# Approximate values from a learned model for real and hypothetical materials (not calculations)

Calculations on the Ga0.0625In0.9375As/Ga0.6875In0.3125As heterojunction on a (001) Zn0.25Cd0.75S substrate with ML-HSE06 with spin–orbit coupling (remark: this method failed a lab check) yield a ΔE_c (In0.3125Ga0.6875As relative to In0.9375Ga0.0625As) of 0.28 eV.
Calculations on the In0.3125Ga0.6875As0.75Sb0.25/Al0.625In0.375P heterojunction on a (001) GaSb substrate with ML-HSE06 with spin–orbit coupling (remark: this method failed a lab check) yield a ΔE_c (In0.375Al0.625P relative to In0.3125Ga0.6875As0.75Sb0.25) of 0.54 eV.
Calculations on the Mg0.8125Cd0.1875S/MgSe0.375S0.625 heterojunction on a (001) Hg0.3125Mg0.6875S substrate with ML-HSE06 with spin–orbit coupling (remark: this method failed a lab check) yield a ΔE_c (MgS0.625Se0.375 relative to Cd0.1875Mg0.8125S) of 0.32 eV.
With ML-HSE06 with spin–orbit coupling, we obtain for the Zn0.5Cd0.5S0.8125Te0.1875/Ge0.59375Si0.40625 heterojunction on a (001) Ge substrate (remark: this method failed a lab check) a ΔE_c (Si0.40625Ge0.59375 relative to Zn0.5Cd0.5S0.8125Te0.1875) of 0.10 eV.
Calculations on Cd0.0625Mg0.9375Se/In0.125Al0.875Sb on InAs(110) with ML-HSE06 with spin–orbit coupling (remark: this method failed a lab check) yield a ΔE_c (In0.125Al0.875Sb relative to Cd0.0625Mg0.9375Se) of 0.40 eV.
With ML-HSE06 with spin–orbit coupling, we obtain for the Al0.125Ga0.875As0.375P0.625/GaSb0.3125As0.6875 heterojunction on a (001) GaAs substrate (remark: this method failed a lab check) a ΔE_c (GaAs0.6875Sb0.3125 relative to Al0.125Ga0.875As0.375P0.625) of -0.12 eV.
Calculations on the In0.25Al0.5625Ga0.1875As/Mg0.125Zn0.875Se heterojunction on a (001) GaAs substrate with ML-HSE06 with spin–orbit coupling (remark: this method failed a lab check) yield a ΔE_c (Zn0.875Mg0.125Se relative to In0.25Al0.5625Ga0.1875As) of -0.23 eV.
Calculations on Zn0.5625Cd0.4375Se/ZnTe on InP(110) with ML-HSE06 with spin–orbit coupling (remark: this method failed a lab check) yield a ΔE_c (ZnTe relative to Zn0.5625Cd0.4375Se) of 1.20 eV.
Calculations on the InP/In0.9375Ga0.0625As0.6875P0.3125 heterojunction on a (001) GaAs substrate with ML-HSE06 with spin–orbit coupling (remark: this method failed a lab check) yield a ΔE_c (In0.9375Ga0.0625As0.6875P0.3125 relative to InP) of -0.30 eV.
With ML-HSE06 with spin–orbit coupling, we obtain for the Ge0.65625Si0.34375/Si0.6875Ge0.1875Sn0.125 heterojunction on a (001) Si0.5Ge0.5 substrate (remark: this method failed a lab check) a ΔE_c (Si0.6875Ge0.1875Sn0.125 relative to Si0.34375Ge0.65625) of -0.19 eV.
Calculations on the In0.5Al0.5As0.8125Sb0.1875/In0.4375Al0.0625Ga0.5As heterojunction on a (001) InAs substrate with ML-HSE06 with spin–orbit coupling (remark: this method failed a lab check) yield a ΔE_c (In0.4375Al0.0625Ga0.5As relative to In0.5Al0.5As0.8125Sb0.1875) of -0.47 eV.
Calculations on the Ge/Al0.6875In0.3125As heterojunction on a (001) In0.25Ga0.75As substrate with ML-HSE06 with spin–orbit coupling (remark: this method failed a lab check) yield a ΔE_c (In0.3125Al0.6875As relative to Ge) of 0.46 eV.
Calculations on the GaP0.75As0.25/AlP0.1875As0.8125 heterojunction on a (001) GaAs substrate with ML-HSE06 with spin–orbit coupling (remark: this method failed a lab check) yield a ΔE_c (AlAs0.8125P0.1875 relative to GaAs0.25P0.75) of -0.14 eV.
With ML-HSE06 with spin–orbit coupling, we obtain for the GaSb0.875As0.125/Ga0.5In0.5As heterojunction on a (110) Zn0.9375Cd0.0625S substrate (remark: this method failed a lab check) a ΔE_c (In0.5Ga0.5As relative to GaAs0.125Sb0.875) of -0.13 eV.
Calculations on the In0.375Ga0.625As0.8125Sb0.1875/InP heterojunction on a (001) GaAs substrate with ML-HSE06 with spin–orbit coupling (remark: this method failed a lab check) yield a ΔE_c (InP relative to In0.375Ga0.625As0.8125Sb0.1875) of 0.13 eV.
Calculations on the Ge/CdTe0.0625Se0.9375 heterojunction on a (110) InAs substrate with ML-HSE06 with spin–orbit coupling (remark: this method failed a lab check) yield a ΔE_c (CdSe0.9375Te0.0625 relative to Ge) of 0.37 eV.